compound & symmetry & system & method & E_m [eV] \\
\hline
potassium copper platinum sulfide (KCuPtS3) & P-31m & V_Pt migration, ion charge: 2, path: the easiest & ML-HSE06 on a learned potential's paths & 1.66 \\
Ru7N3 & P1 & Ru migration by the vacancy mechanism, path: the easiest & ML-r2SCAN on a learned potential's paths & 2.37 \\
titanium lanthanum phosphide (TiLaP2) & Pca21 & V_P migration, path: the easiest & ML-r2SCAN on a learned potential's paths & 1.52 \\
hafnium cadmium copper oxide (Hf3CdCu3O2) & P-421c & V_Cu migration, path: the easiest & ML-r2SCAN on a learned potential's paths & 0.76 \\
magnesium platinum antimonide (Mg2Pt3Sb) & R-3m & Pt diffusing interstitially, path: the easiest & ML-r2SCAN on a learned potential's paths & 0.83 \\
magnesium difluoride & I41/amd & V_F migration, ion charge: -1, path: the easiest & ML-HSE06 on a learned potential's paths & 0.28 \\
Ru-Pt compound RuPt3 & Pm-3m & V_Pt migration, path: the easiest & ML-r2SCAN on a learned potential's paths & 1.40 \\
cesium potassium technetium nitride (CsKTcN3) & Cmcm & Tc diffusing interstitially, ion charge: 3, path: the easiest & ML-r2SCAN on a learned potential's paths & 1.06 \\
lithium tin selenide (Li4Sn3Se8) & C2/m & Li diffusing interstitially, ion charge: 1, path: the easiest & ML-r2SCAN+rVV10 on a learned potential's paths & 0.42 \\
Rb4Re2O9 & C2 & Rb migration by the vacancy mechanism, charge: 1, path: the easiest & ML-HSE06 on a learned potential's paths & 0.47 \\
Ba3Ga3Ge2NbO14 & P321 & Nb migration by the interstitial mechanism, charge: 2, path: the easiest & ML-HSE06 on a learned potential's paths & 1.18 \\
YNbO4 & P21/c & O migration by the vacancy mechanism, charge: -2, path: the easiest & ML-r2SCAN on a learned potential's paths & 0.61 \\
yttrium aluminum oxide (Y4Al4O11) & Pm & O diffusing interstitially, ion charge: 2, path: the easiest & ML-HSE06 on a learned potential's paths & 0.72 \\
Ca3GeO & Pm-3m & Ca migration by the interstitial mechanism, charge: 2, path: the easiest & ML-r2SCAN on a learned potential's paths & 0.24 \\
BaCu3Ti4O12 & Pnma & O migration by the vacancy mechanism, charge: -2, path: the easiest & ML-r2SCAN on a learned potential's paths & 0.67 \\
neodymium gallium oxide (Nd3GaO6) & Cmc21 & V_O migration, ion charge: -2, path: the easiest & ML-r2SCAN on a learned potential's paths & 0.75 \\
indium(III) antimonide & F-43m & V_Sb migration, ion charge: -3, path: the easiest & ML-r2SCAN on a learned potential's paths & 1.58 \\
ordered LiTa0.25Nb0.75Se1.5S1.5 & Fmmm & V_Li migration, ion charge: 1, path: the easiest & ML-HSE06 on a learned potential's paths & 0.59 \\
NaLiCrRuF8 & Cm & V_F migration, ion charge: -1, path: the easiest & ML-HSE06 on a learned potential's paths & 0.43 \\
strontium magnesium tetrafluoride & Cmc21 & F diffusing interstitially, ion charge: -1, path: the easiest & ML-r2SCAN+U on a learned potential's paths & 0.19 \\
Mg-Sc-Mn compound Mg3ScMn7 & P-1 & V_Mn migration, path: the easiest & ML-r2SCAN on a learned potential's paths & 0.81 \\
brownmillerite-type C2A & - & V_Ca migration, ion charge: 2, path: the easiest & ML-r2SCAN on a learned potential's paths & 1.75 \\
Al4Sb3P & P-43m & Al migration by the vacancy mechanism, charge: 3, path: the easiest & ML-HSE06 on a learned potential's paths & 1.57 \\
wolframite-type manganese(II) tungstate & - & V_Mn migration, ion charge: 2, path: the easiest & ML-r2SCAN on a learned potential's paths & 1.34 \\